{"formula": "triclinic MnBa₂SrF₈", "sg": "P1̄", "xc": "ML-r2SCAN+U", "estimated E_gap [eV]": 4.54}
{"formula": "triclinic VAlGa₁₄O₂₄", "sg": "P1", "xc": "ML-r2SCAN+U", "estimated E_gap [eV]": 1.49}
{"formula": "cubic indium", "sg": "Fm3̄m", "case": "(111) surface", "xc": "ML-r2SCAN+rVV10", "surface energy [J m-2]": 0.52}
{"formula": "single-layer arsenene on a Pd(110) electrode", "xc": "ML-r2SCAN+rVV10", "ideal work of separation (unrelaxed) [J m-2]": 2.64}
{"formula": "W3Pt on amorphous SiO2", "xc": "ML-r2SCAN", "remark": "a learned potential made the glass; this method failed a lab check", "WF_eff [eV]": 4.39}
{"formula": "orthorhombic Ti₂SrO₅", "sg": "Pnma", "xc": "ML-HSE06, on the structure from r2SCAN", "HSE06 electronic dielectric constant": 3.93}
{"formula": "orthorhombic U₃B", "sg": "Pmmn", "xc": "ML-r2SCAN, quasi-harmonic to first order", "average linear CTE at 300 K (r2SCAN) [10⁻⁶/K]": 8.9}
{"formula": "monoclinic NpY₂Na₂Se₆", "sg": "C2/m", "xc": "ML-r2SCAN+rVV10", "ΔEf [eV atom⁻¹]": -1.87}
{"formula": "hexagonal Au₃Ag₂Pt₃B", "sg": "P6̄2m", "case": "(112̄0) surface", "xc": "ML-r2SCAN", "electron work function [eV]": 4.88}
{"formula": "orthorhombic Sr₃SiI₂", "sg": "Fddd", "case": "(111) surface, from the bulk band edges", "xc": "ML-r2SCAN+rVV10", "IP [eV]": 2.81}
{"formula": "Li₃P(101̄0) on Te₂O₅(101̄), fit 2", "xc": "ML-r2SCAN+rVV10 with HSE06 band edges", "band offset VBM(Li₃P) − VBM(Te₂O₅) [eV]": 2.51}
{"formula": "Rh₂Ge/c-BN(110) contact", "xc": "ML-r2SCAN with HSE06 band edges", "remark": "this method failed a lab check", "electron barrier height [eV]": 2.93}
{"formula": "LaPt4Al3", "sg": "R-3m", "case": "neutral La vacancy, La-rich", "xc": "ML-r2SCAN", "defect formation energy [eV]": 4.02}
{"formula": "a-SiO₂/(Dy,Tl)Ox/a-HfO₂ (Dy:Tl = 50:50 in the interlayer)", "xc": "ML-r2SCAN", "remark": "a learned potential made the glass; this method failed a lab check; the HfO2 is largely crystalline", "threshold voltage shift ΔVth [V]": -0.796}
{"formula": "triclinic Ti₅PdS₁₀", "sg": "P1̄", "xc": "ML-r2SCAN, quasi-harmonic to first order", "average linear CTE at 300 K (r2SCAN) [10⁻⁶/K]": 15.2}
{"formula": "melt-quenched amorphous Si₀.₈₆Al₀.₁₄O₁.₄₀₄N₀.₃₅₁", "xc": "ML-r2SCAN+rVV10", "remark": "a learned potential made the glass", "gravimetric density [g/cm³]": 2.50}